Neural-network predictions for known or invented materials (not calculations):

When the single-layer GeS/HfSiS interface is calculated with ML-r²SCAN+rVV10, the unrelaxed interfacial cleavage energy is 0.32 J/m^2. We ran ML-r²SCAN+U on KMgNiAtO6 [P312] and found that its CBM effective mass is 0.85 m0.